Surrogate-model predictions

ML-HSE06 run on ZnGaInO4 (space group P2/m), gallium self-interstitial neighboring a potassium interstitial defect, alloy in an ordered configuration finished: binding energy of the complex (positive means attraction) for Ga_i^{+} + K_i^{+} ⇌ (Ga_i-K_i)^{2+} = -0.26 eV